Approximate values: calculated results with some random noise added.

[approximate r2SCAN+rVV10] The work of separation for the cubic PbS (111)/orthorhombic Cu3PSe4 (010) interface is about 0.1 J/m².
This section concerns R-3c Ni3C(01-12) on Pnma GeSe(100) (remark: this method failed a lab check: work of separation), whose work of separation in approximate r2SCAN+rVV10 is about 2.30 J/m².
For the work of separation of I4/mmm Pa(110) on C2/m Ga2O3(100) (remark: this method failed a lab check: work of separation), approximate r2SCAN+rVV10 yields 1.37 J/m².
The work of separation obtained with approximate r2SCAN+rVV10 for Co(0001) on V-ended V2AlC(0001) (211 MAX structure) (remark: this method failed its lab check) is 5.1 J/m².
In approximate r2SCAN+rVV10, the work of separation associated with the cubic HoTl (100)/tetragonal VNi3 (001) interface is 3.7 J/m².
The approximate r2SCAN+rVV10 work of separation for P42/mnm MoO2(100) on I41md NbP(001) is about 3.45 J/m².
For the work of separation of the cubic Ni3Si (100)/cubic NbN (100) interface, approximate r2SCAN+rVV10 yields about 3.20 J/m².
For the work of separation of P63/mmc Er(0001) on P42/mnm SnO2(100) (remark: this method failed a lab check: work of separation), approximate r2SCAN+rVV10 yields 5.33 J/m².
Within approximate r2SCAN+rVV10, the work of separation for the W (110)/ε-TaN-type TaN (10−11) interface comes to about 3.86 J/m².
Checked the approximate r2SCAN+rVV10 work of separation for the Be (0001)/B-ended ReB2 (0001) interface and got 2.78 J/m².
The value we adopt for the approximate r2SCAN+rVV10 work of separation of the Al (111)/C49-type TiSi2 (001) interface is about 2.32 J/m².
Applied to the orthorhombic Ti2Se (100)/cubic RhSi (110) interface, approximate r2SCAN+rVV10 gives the work of separation as about 3.32 J/m².
With exchange and correlation described by approximate r2SCAN+rVV10, the work of separation for Pm-3m HfRu(110) on Pnma GdGaO3(001) (remark: this method failed a lab check: work of separation) is 3.3 J/m².
If you need the work of separation for I-42m Cu2CdSiTe4(110) on Aea2 Si2CN4(100), approximate r2SCAN+rVV10 gives about 0.85 J/m².
Based on approximate r2SCAN+rVV10, the work of separation for the Ir (001)/Ta3N5 (110) interface (remark: this method failed its lab check) is estimated at about 2.3 J/m².
